{"compound": "monoclinic Bi2O3(10-1)/monoclinic HfTe3(001) interface", "method": "ML-r2SCAN+rVV10", "remark": "this method failed a lab check", "W_sep [J/m2]": 0.26}
{"compound": "tetragonal SrWO4(101)/hexagonal AlN(10-10) interface", "method": "ML-r2SCAN+rVV10", "remark": "this method failed a lab check", "W_sep [J/m2]": 1.25}
{"compound": "P-6m2 TaN(11-20) on P63/mmc CuAlO2(10-10)", "method": "ML-r2SCAN+rVV10", "remark": "this method failed a lab check", "W_sep [J/m2]": 2.10}
{"compound": "Im-3m W(110) on Fd-3m CdAl2O4(110)", "method": "ML-r2SCAN+rVV10", "remark": "this method failed a lab check", "W_sep [J/m2]": 2.21}
{"compound": "body-centered tetragonal In(101)/tetragonal Ba3SiO5(001) interface, lattice match 2", "method": "ML-r2SCAN+rVV10", "remark": "this method failed a lab check", "W_sep [J/m2]": 0.84}
{"compound": "cubic HfN(100)/tetragonal AuI(001) interface", "method": "ML-r2SCAN+rVV10", "remark": "this method failed a lab check", "W_sep [J/m2]": 0.87}
{"compound": "cubic BeSe(110)/β-BaO2H2(011) interface", "method": "ML-r2SCAN+rVV10", "remark": "this method failed a lab check", "W_sep [J/m2]": 0.77}
{"compound": "TiSi2(111) (Fddd)/tetragonal CuGaS2(101) interface", "method": "ML-r2SCAN+rVV10", "remark": "this method failed a lab check", "W_sep [J/m2]": 1.11}